Crystal  Space group  Functional  Polaron binding energy E_pol (electron) [meV]
cubic cesium cadmium chloride  #221  ML-r2SCAN+rVV10 and r2SCAN  60
tetragonal LaNb7S19  #108  ML-DFT (r2SCAN)  33
cubic ScNiSb  #216  ML-DFT (r2SCAN)  8
cubic K2LiScF6  #225  ML-DFT (r2SCAN)  430
Ba35PtO36  Amm2  ML-DFT (r2SCAN)  187
triclinic CaCd2ZnSe4  #2  ML-r2SCAN+rVV10 and r2SCAN  19
monoclinic VP2S  #11  ML-r2SCAN+rVV10 and r2SCAN  12
cubic Cs2PtH6  #225  ML-DFT (r2SCAN)  100